{"compound": "Al12In4Sb4As3P9", "space_group": "P1", "method": "ML-r2SCAN meta-GGA", "ε∞ (r2SCAN)": 9.2}
{"compound": "Sr0.5Pb0.5TiO3/SrHfO3 on BaHf0.25Ti0.75O3(001)", "method": "an ML model of a dielectric-dependent hybrid with spin–orbit coupling", "remark": "this method failed a lab check", "conduction band lineup (SrHfO3 measured from Sr0.5Pb0.5TiO3) [eV]": 2.33}